Values estimated by a neural network (not first-principles results)

1. Zr3Si2–germanium (111) interface: ML-r²SCAN with HSE06 band edges (remark: this method failed a lab check) electron Schottky barrier 0.51 eV
2. amorphous Ge8Si5S87: an ML model of a learned potential dens. 2.01 g/cm3